Co4Al13 (C2/m) | ML-DFT (r2SCAN) | elastic constant C$_{13}$: 70 GPa